Estimates, from a fitted model

Table. ML-estimated Debye temperature [K].
Si4Os, 502
Sc0.85Y0.15, 317
CsBaSbS3, 161
BaCo2S2O, 284
TaPtTe5, 166
Gd4Re2Te8 (R-3), 167
Ni2P3 (C2/m), 482
SAuAs, 177
LaOs4Al12, 392
CrSi0.94Ge0.06Te3, 224
Mn7Tl3, 227
WB2C, 660
Gd2Zr2O6.93S0.07, 508
LuCdNi4, 314
Si0.9Ru0.1 (Fd-3m), 571
SrN2Al9, 476
CaNaSb, 267
Ti2.03Ni2Sn0.97, 377
YSi1.99Sb0.01, 372
Li0.06Na0.94AlSi, 376
Sr5CeI4O5, 216
Sr3In3N5, 346
CsGdO2, 282
TlNi2O2, 225